Calculated results with some random noise added

| Formula | Space group | Case | Method | Remark | Result |
|---|---|---|---|---|---|
| baddeleyite-type HfO<sub>2</sub> | - | yttrium–silicon defect pair (YHf–SiHf) | approximate HSE06 | - | E(-/0) - E<sub>VBM</sub> 1.12 eV |
| wurtzite ZnO | P63mc | Mg on Zn's site next to a vacancy of Zn | approximate HSE06 | - | binding energy of the complex (Mg<sub>Zn</sub><sup>0</sup> + V<sub>Zn</sub><sup>0</sup> → (Mg<sub>Zn</sub>-V<sub>Zn</sub>)<sup>0</sup>, > 0 is attractive) -0.01 eV |
| low quartz (SiO<sub>2</sub>) | - | tin–tin defect pair (SnSi–SnSi) | approximate HSE06 | - | E(-/0) - E<sub>VBM</sub> 5.74 eV |
| monoclinic ordered Hf<sub>0.5</sub>Zr<sub>0.5</sub>O<sub>2</sub> | Pc, #7 | vacancy–silicon defect pair (VO–SiHf), an ordered alloy | approximate HSE06 | - | E(-/0) - E<sub>VBM</sub> 4.71 eV |
| corundum Al<sub>2</sub>O<sub>3</sub> | R-3c, #167 | interstitial indium diffusion, 1+ charge state | approximate HSE06 | - | E<sub>m</sub> along [0 0 1] 1.72 eV |
| wurtzite AlN | P63mc | Si on Al's site next to a vacancy of N | approximate HSE06 | - | binding energy of the complex (Si<sub>Al</sub><sup>+</sup> + V<sub>N</sub><sup>0</sup> → (Si<sub>Al</sub>-V<sub>N</sub>)<sup>+</sup>, > 0 is attractive) 0.25 eV |
| monoclinic ZrO<sub>2</sub> | P2<sub>1</sub>/c, #14 | interstitial iron diffusion, neutral charge state, unpaired electrons: 2 | approximate r²SCAN | - | migration energy for two-dimensional diffusion in the (1 0 0) plane 1.55 eV |
| β-Si<sub>3</sub>N<sub>4</sub> | - | vacancy–hafnium defect pair (VN–HfSi) | approximate HSE06 | - | E(+/3+) - E<sub>VBM</sub> -0.03 eV |
| β-Ga<sub>2</sub>O<sub>3</sub> | - | hydrogen–vacancy defect pair (H<sub>i</sub>–V<sub>Ga</sub>) | approximate HSE06 | the host may rearrange around v_Ga–H_i(+1); v_Ga–H_i can rearrange into a lower defect | E(-/+) - E<sub>VBM</sub> 1.47 eV |